Machine-learning estimates for known or invented materials

* ZnIr2Te4 (Fd-3m): ML-r2SCAN+rVV10 Debye characteristic temperature 242 K
* Mn2BiZrTe6 (R3): ML-DFT (r2SCAN) elastic tensor component C11 72 GPa